Surrogate-model predictions

GeO2 [P3121], migration of interstitial C, α-quartz, charge +2 by estimated HSE06 -> energy barrier for diffusion (excluding formation) 1.38 eV
4H-SiC, F_C substitutional defect and substitutional O on the C site side by side by estimated HSE06 (remark: shallow levels aren't counted) -> charge transition level (0/-1) below the conduction band minimum 0.27 eV
W, vacancy-assisted K on W sites (with V_W), bcc by estimated r2SCAN -> energy barrier for diffusion (excluding formation) 2.21 eV
β-Ga2O3, C at a Ga site next to a Mo_Ga substitution by surrogate HSE06 -> pair binding energy (C_Ga(+1) + Mo_Ga(+3) → C_Ga–Mo_Ga(+4)) -0.04 eV
rhombohedral LaAlO3, substitutional As on the O site and Y substituting for Al on neighbouring sites by ML-predicted HSE06 (remark: shallow levels aren't counted) -> ε(0/-1) − E_V 2.61 eV
LiTaO3 [R3c], interstitially diffusing Ru, q = +1, rhombohedral by estimated r2SCAN -> hopping barrier for long-range diffusion 1.77 eV
zinc-blende SiGe, B on Si's site next to Sn on Si's site, an ordered alloy by ML-HSE06 -> binding energy for all-neutral constituents 0.09 eV
wurtzite AlN, carbon substituting for aluminum next to a Mn_Al substitution by ML-predicted HSE06 -> binding energy when E_F lies at the conduction band's bottom -0.53 eV
cubic GaP, single Ti atom replacing Ga adjacent to substitutional Fe on the Ga site by estimated HSE06 (remark: shallow levels aren't counted) -> 0/-1 transition level relative to the CBM (downward) 0.91 eV
monoclinic ZrO2, substitutional As on the O site immediately neighbouring I substituting for O by ML-predicted HSE06 (remark: shallow levels aren't counted) -> transition level above valence band (+2/0) 2.5 eV
hafnon, HfSiO4, S at an O site paired with an extra, interstitial Be atom by ML-HSE06 -> complex binding energy for total charge +4 -1.06 eV
GaN [P63mc], Mo migration by the vacancy mechanism, wurtzite, on Ga's site, paired with a vacancy of Ga, charge 0 by estimated HSE06 -> kinetic barrier to long-range diffusion 2.8 eV
zinc-blende AlAs, Al_As-Ta_Al complex by ML-HSE06 (remark: shallow levels aren't counted) -> location of ε(0/-1) above the valence band edge 1.81 eV
Al2O3 [C2/m], Co on interstitial sites in charge state +1, θ-phase by ML-predicted r2SCAN -> migration barrier 0.29 eV
GaAs, mobile interstitial P carrying total charge 0, zinc-blende by surrogate r2SCAN -> migration barrier 0.62 eV
A-type La2O3, complex of one C atom in an interstitial position and a single Sn atom replacing La at nearest-neighbour separation by ML-HSE06 -> binding energy (positive if they attract) (Sn_La(+1) + C_i(+4) → Sn_La–C_i(+5)) 0.41 eV
InGaZnO4 [P2/m], S migration by the interstitial mechanism, ordered crystalline, charge -2 by ML-HSE06 -> long-range migration barrier 1.15 eV
WSe2 [P63/mmc], diffusing Zr interstitials with charge 0, bulk 2H by surrogate HSE06 -> long-range migration barrier 1.71 eV
MgO [Fm-3m], As on Mg moving with a neighbouring V_Mg in charge state +1, rock-salt by ML-HSE06 -> diffusion barrier 2.92 eV
Y3Al5O12, interstitial Lu atom carrying total charge +3, garnet by surrogate r2SCAN -> migration barrier 1.46 eV
bixbyite In2O3, first-neighbour pair formed by one O atom in an interstitial position and substitutional Re on the In site by ML-HSE06 -> complex binding energy, Re_In(+4) + O_i(0) → Re_In–O_i(+4) 0.64 eV
SnO [P4/nmm], In atom at an interstitial site with charge +3, tetragonal by ML-predicted HSE06 -> migration barrier 0.8 eV
cubic diamond (C), gallium replacing a carbon atom next to a Si_C substitution by surrogate HSE06 (remark: shallow levels aren't counted) -> transition level above valence band (+1/0) 2.24 eV
monoclinic hafnium dioxide, complex formed by an interstitial vanadium atom and an interstitial F atom by ML-estimated HSE06 -> complex binding energy (energy released on pairing) for (Fᵢ-vanadiumᵢ)²⁺ from Fᵢ⁻ + vanadiumᵢ³⁺ 1.1 eV
zinc-blende InP [F-43m], gallium atom occupying an indium site next to substitutional gallium on the phosphorus sublattice by ML-predicted HSE06 -> reaction energy gain for Ga_In(0) + Ga_P(-1) → Ga_In–Ga_P(-1) 0.3 eV
anatase TiO2, F_O-P_Ti pair by surrogate HSE06 -> binding energy of the pair in charge state 0 0.28 eV
silicon, interstitial Co as a nearest neighbour of a vacancy left by a missing Si atom by ML-predicted HSE06 (remark: shallow levels aren't counted) -> transition level for 0/-1 relative to the VBM 0.68 eV
α-quartz SiO2, Se on O's site next to Zr on Si's site by ML-HSE06 -> binding energy of the -1 complex 0.64 eV
Ge [Fd-3m], Si migration by the vacancy mechanism, diamond-cubic, on Ge's site, paired with a vacancy of Ge, charge 0 by ML-estimated r2SCAN -> migration enthalpy 1.08 eV
bulk 2H-MoS2, complex of Al substituting for Mo and a Ta atom occupying a Mo site by ML-HSE06 -> neutral binding energy -0.12 eV
cassiterite (SnO2), nearest-neighbor pair of a Li interstitial and Re replacing a Sn atom by surrogate HSE06 -> binding energy of the complex formed via Re_Sn(+2) + Li_i(+1) → Re_Sn–Li_i(+3) -0.66 eV
h-BN [P63/mmc], As_N-Cu_i complex by ML-HSE06 (remark: shallow levels aren't counted) -> ε(0/-1) above the valence band maximum 4.49 eV